Estimates for ideal, clean interfaces

[ML-r2SCAN+rVV10] cementite-type Cr3C(010)/cubic MgAg(111) interface: W_sep = 3.2 J/m2